Predictions of a model fitted to DFT for real and hypothetical materials

We ran ML-DFT (r2SCAN) on the LaSi₂B₂(111) surface [Fddd, #70] and found that its H adsorption energy (r2SCAN) is -0.60 eV.
We ran ML-r2SCAN+D3 on amorphous Si8Ga6Se76S10 (remark: a learned potential made the glass) and found that its estimated band gap (tail states excluded) is 1.57 eV.
We ran ML-DFT (r2SCAN) on As-doped Pd at 450 K and found that its free energy of solute segregation to grain boundaries is -0.69 eV.
When yttrium chloride [R3̄, #148] is calculated with ML-r2SCAN+rVV10 (remark: without LO-TO splitting), the highest Γ-point phonon frequency is 303 cm⁻¹.